ML estimates for possibly hypothetical materials (not first-principles results)

[ML-r²SCAN] non-crystalline scandium yttrium oxynitride (Sc0.96Y0.04O1.225N0.183) (remark: a learned potential made the glass): formation energy E_f = -3.16 eV/atom